cubic Ga2CuTe4 (Fd-3m, cubic) / ML-r2SCAN meta-GGA / Young modulus 46.2 GPa
cubic TaCdTmBaO6 (F-43m, cubic) / ML-r²SCAN + SOC / conduction-band spin splitting Δ_c 0.0 meV
rhombohedral CaBaPCl (R3m, rhombohedral) / ML-r²SCAN+rVV10 shifted to the HSE06 gap / double refraction at long wavelengths 0.049
orthorhombic GeW5V6 (Immm, orthorhombic) / ML-r2SCAN meta-GGA / imaginary part of the relative permittivity at 633 nm 27.6
La4PtAl (F-43m) / ML-r2SCAN meta-GGA / electronic density of states at the Fermi level N(E_F) 0.95 per eV per atom
monoclinic Fe4Ca5 (C2/m, monoclinic) / ML-r2SCAN meta-GGA / stiffness coefficient c66 16.2 GPa
rhombohedral MnCuSeO (R3m, rhombohedral) / ML-r2SCAN meta-GGA / DOS at E_F 0.439 per eV per atom
orthorhombic Y2GeAs (Cmcm, orthorhombic) / ML-r²SCAN+rVV10 / R(650 nm) 37.4 %